Estimates from a network trained on simulations.

ML-r²SCAN+rVV10 run on CsRbY₂Co₈Ge₈ (space group P4/mmm) finished: density = 6.53 g/cm³
ML-r²SCAN+rVV10 run on Zr₈AsP₃Te₃ (space group R3̄m) finished: reflectance (dip in reflectance) = 38.0 %
ML-r²SCAN+SOC run on Tl₃Hg₈Bi₃TeBr₂₇ (space group P2₁/c) finished: valence spin splitting coefficient α = 0.0000 eV Å
ML-r²SCAN run on Pa₁₂Co₆Si (space group Im3̄) finished: Young's modulus = 90 GPa
ML-r²SCAN+rVV10 shifted to the HSE06 gap run on Ga₁₂H₁₃NOP (space group P2₁) finished: refractive index at long wavelengths = 2.43
ML-HSE run on calcium silicon nitride (space group P2₁/c) finished: reflectance below the gap = 0.118
ML-r²SCAN run on Ba₂HgGe (space group Fm3̄m) finished: magnetic moment = 0.000 μB/atom
ML-r²SCAN run on paradamite (Zn₂(AsO₄)(OH)) finished: zero point energy = 98 meV/atom
ML-r²SCAN run on Fe₆Sn₂S (space group P3m1) finished: resistivity times mean free path along best axis = 17.2 ×10⁻¹⁶ Ω m²
ML-r²SCAN run on La₄HoZn₃GeIr₃ (space group P321) finished: highest plasma frequency = 2.84 eV
ML-r²SCAN run on CoPd5 (space group Amm2) finished: longitudinal sound speed = 4.73 km/s
ML-HSE06+SOC run on Zn₀.₅₆₂₅Cd₀.₄₃₇₅S₀.₄₃₇₅Se₀.₅₆₂₅/GaAs₁₋ₓSbₓ (x = 0.3125) on InP(001) finished: estimated second layer's gap = 0.64 eV
ML-r²SCAN, against HSE06's band edges run on Ti₄ZnCd₃O₁₂ (space group P2₁/c), v_O defect finished: defect's deepest level, from the nearer band edge = 1.02 eV
ML-r²SCAN run on La₄Cu₂N (space group C2/m) finished: density = 6.59 g/cm³
ML-HSE06+SOC run on InAs/In₀.₈₁₂₅Ga₀.₁₈₇₅As₀.₈₁₂₅Sb₀.₁₈₇₅ on InAs(001) finished: estimated second layer's gap = 0.143 eV
ML-r²SCAN run on SnPtSb (space group F4̄3m) finished: Debye temperature of the mean phonon frequency = 208 K
ML-r²SCAN run on La2RuZn6 (space group P-3m1) finished: Debye temperature = 216 K
ML-r²SCAN run on Pb(SeO₄)₂ (space group P1) finished: r2SCAN gap without the coupling = 1.81 eV
ML-r²SCAN+rVV10 run on rhombohedral RbYS₂(112̄0) on hexagonal AgCoO₂(0001) finished: interface dipole = -1.22 eV
ML-r²SCAN run on Y3Co4Ge4 (space group I4/mmm) finished: lead of parallel spins over the best other order = -17 meV per magnetic atom
ML-r²SCAN run on FeNi₆Zn₂ (space group P6̄2m) finished: lowest plasma frequency = 4.72 eV
ML-r²SCAN+rVV10 run on Na₃TlCd₃HgTe₇ (space group Imm2) finished: density = 5.65 g/cm³
ML-r²SCAN run on Zr3Cu4Pd4 (space group P-6m2) finished: interband ε2 (0.75 eV) = 46.5
ML-r²SCAN run on Cu₂ZnFeS₄ (space group I4̄2m) finished: widest phonon gap = 50 cm-1
ML-HSE run on ZnAlCrSe₄(011) slab (space group Imma), from the bulk band edges finished: electron affinity = 4.01 eV
ML-r²SCAN run on Cu₂Zn (space group I4/mmm) finished: Poisson ratio = 0.373
ML-r²SCAN run on LaMnCr (space group Amm2) finished: density = 6.32 g/cm³
ML-r²SCAN shifted to the HSE06 gap run on CsTlHgF₆ (space group P312) finished: refractive index at 589 nm (along c) = 1.50
ML-r²SCAN+SOC run on SrSc2SF16 (space group P21) finished: r2SCAN gap with the coupling = 3.89 eV
ML-r²SCAN run on dipotassium trimolybdate (space group C2/c) finished: gap slope with pressure = -16 meV/GPa
ML-r²SCAN run on DyZn₄GeIr (space group Pnma) finished: elastic constant (C11) = 174 GPa
ML-r²SCAN with HSE06 band edges run on YB₁₂/β-Ga₂O₃(2̄01) (remark: this method failed a lab check) finished: hole barrier = 4.48 eV